Surrogate-model predictions

Q: What does ML-estimated r²SCAN+rVV10 give for the orthorhombic AuSn₄(110)/rhombohedral Ba₂NF(01-12) interface (remark: this method failed a lab check: work of separation)?
A: The W_sep is 1.38 J/m².

Task: estimate the ML-estimated r²SCAN+rVV10 result for the cubic Yb(111)/cubic CsPbF₃(110) interface (remark: this method failed a lab check: work of separation).
Answer: W_sep 1.18 J/m²

Task: estimate the ML-estimated r²SCAN+rVV10 result for the cubic YPt₃(100)/tetragonal TiAlN₂(001) [rock salt (100)] interface.
Answer: W_sep 3.77 J/m²

Task: estimate the ML-estimated r²SCAN+rVV10 result for the monoclinic Ta₂O₅(110)/tetragonal SrTiN₂(001) interface.
Answer: W_sep 1.56 J/m²

Q: What does ML-estimated r²SCAN+rVV10 give for the cubic RbH(110)/hexagonal SrP(10-10) interface?
A: The W_sep is 0.85 J/m².

Task: estimate the ML-estimated r²SCAN+rVV10 result for Pm-3m ScPd3(100) on P63/mmc LaSeF(10-10) (remark: this method failed a lab check: work of separation).
Answer: W_sep 0.79 J/m²

Task: estimate the ML-estimated r²SCAN+rVV10 result for the cubic TbAs(100)/hexagonal InGaO₃(11-20) interface (remark: this method failed a lab check: work of separation).
Answer: W_sep 1.79 J/m²

Q: What does ML-estimated r²SCAN+rVV10 give for the hexagonal Ta₄AlC₃(0001)/orthorhombic MgB₇(001) interface (remark: this method failed a lab check: work of separation)?
A: The W_sep is 3.92 J/m².